Estimates for ideal, clean interfaces

Calculations on Ni3Si(100) on top of KBr(100) with ML-predicted r²SCAN+rVV10 (remark: this method failed a lab check: work of separation) yield a W_sep of 0.62 J m⁻².

Calculations on fcc Co(111) on top of HoRh(111) with ML-predicted r²SCAN+rVV10 yield a W_sep of 3.49 J m⁻².

Calculations on P-421m BaS3(100) on F-43m CdS(111)A with ML-predicted r²SCAN+rVV10 yield a W_sep of 0.84 J m⁻².

Calculations on TiIr3(111) on top of Ge2As2Te5(0001) with ML-predicted r²SCAN+rVV10 (remark: this method failed a lab check: work of separation) yield a W_sep of 1.95 J m⁻².

Calculations on Pm-3m LuPd(110) on P63/mmc Co(10-11) with ML-predicted r²SCAN+rVV10 yield a W_sep of 3.14 J m⁻².

Calculations on TiAlN2(001) [rock salt (100)] on top of cubic GeTe(100) with ML-predicted r²SCAN+rVV10 (remark: this method failed a lab check: work of separation) yield a W_sep of 1.49 J m⁻².

Calculations on ScTaO4(010) on top of AlF3(01-12) with ML-predicted r²SCAN+rVV10 yield a W_sep of 0.86 J m⁻².

With ML-predicted r²SCAN+rVV10, we obtain for TiGa3(101) on top of Hf3AlN(001) a W_sep of 2.93 J m⁻².